Estimates, from a fitted model

For each compound: ML-estimated atomic volume [Å³]; ML-estimated formation enthalpy [eV/atom]; ML-estimated melting point T_m [K]
Na2MnH4 = 12.25 -0.20 728
Y2InPt (F-43m) = 23.9 -0.91 1699
SrNiGe3 = 19.12 -0.48 1215
Lu7S2Pt2 = 22.6 -1.30 1888
Sr6Li2Ce3Hf2O17 = 14.40 -3.41 2028
AgBrF6 = 15.80 -0.96 357
Cs3Ce2Sc3Fe2Cl10 = 28.7 -1.92 1066
ScMoBrO5 = 16.78 -2.27 1331
AgLaSe2 = 25.7 -1.49 1535
LiFeS2 = 19.40 -0.92 1153
CeAg2Sn2 = 23.7 -0.42 1282
AlNCl4O2 = 23.4 -1.06 332
SrLi2Ge2O6 = 12.47 -2.39 1392
HfH8N2OF6 = 8.75 -1.78 528
Ca2Rb2Be3H12 = 12.67 -0.37 949
Ti2Cu3PbBr2O8 = 15.14 -1.74 1266
YAlPt = 19.41 -1.14 1967
Cd2CrBrO4 = 16.30 -1.58 1300
AgIn3Sb2Te2 = 33.1 -0.23 911
NaAuCl2.4I1.6O12 = 15.36 -0.30 504
Ho5Ni2P (I4/mcm) = 22.4 -0.69 1366
Cr3Tl2S2 = 19.32 -0.43 1099
YAu3MnSi = 18.07 -0.55 1358
ErCe2Ga4 (I4/mmm) = 23.3 -0.68 1555
SrTl2H12S2O14 = 11.46 -1.30 588
K3SBr = 35.3 -1.55 1029
Na2Lu2B2WO10 = 11.66 -2.86 1509
Y2Zn2RuO7 = 12.00 -2.56 1780
Na3Eu3Ti2Tl6F26 = 15.97 -3.19 938
NaLuH2S2O9 (P3_221) = 11.95 -2.05 867
Be7Zn2Br2F16 = 13.24 -3.16 972
CeAs2Se2 = 24.4 -1.17 1423